Neural-network predictions for real and hypothetical materials (not simulated directly)

We ran ML-r2SCAN meta-GGA on Ag2GeS3 (space group Cc) and found that its largest piezoelectric energy harvesting (PEH) figure of merit is 2.03 GPa. When Na₃BeBSi₂O₈ (space group P2₁2₁2, #18) is calculated with ML-r2SCAN meta-GGA, the largest piezoelectric energy harvesting (PEH) figure of merit is 0.17 GPa. We ran ML-r2SCAN+U and HSE06 on Ca₁₂Mn₈Zn₃FeO₃₂ (space group Imm2, #44) and found that its largest piezoelectric energy harvesting (PEH) figure of merit is 1.16 GPa. We ran ML-r2SCAN meta-GGA on BaPt2S3 (space group P41212) and found that its largest piezoelectric energy harvesting (PEH) figure of merit is 0.00 GPa. When Ga(HCO₂)₃ (space group R3m, #160) is calculated with ML-r2SCAN meta-GGA, the largest piezoelectric energy harvesting (PEH) figure of merit is 1.50 GPa. We ran ML-r2SCAN meta-GGA on yttrium formate (space group R3m, #160) and found that its largest piezoelectric energy harvesting (PEH) figure of merit is 2.13 GPa. When Ba₇Cl₂F₁₂ (space group P6̄, #174) is calculated with ML-r2SCAN meta-GGA, the largest piezoelectric energy harvesting (PEH) figure of merit is 0.80 GPa. When LaScV₂O₈ (space group Pm, #6) is calculated with ML-r2SCAN meta-GGA, the largest piezoelectric energy harvesting (PEH) figure of merit is 1.18 GPa. When CsSr(CO3)F (space group P1) is calculated with ML-r2SCAN meta-GGA, the largest piezoelectric energy harvesting (PEH) figure of merit is 0.19 GPa. When CdAsP (space group R3m, #160) is calculated with ML-r2SCAN+rVV10 and r2SCAN, the largest piezoelectric energy harvesting (PEH) figure of merit is 0.36 GPa. When La₄MnOS₆ (space group P6₃mc, #186) is calculated with ML-r2SCAN and HSE06, the largest piezoelectric energy harvesting (PEH) figure of merit is 1.99 GPa. We ran ML-r2SCAN+rVV10 and r2SCAN on Ag₂SbSe₂N (space group Cmc2₁, #36) and found that its largest piezoelectric energy harvesting (PEH) figure of merit is 0.73 GPa.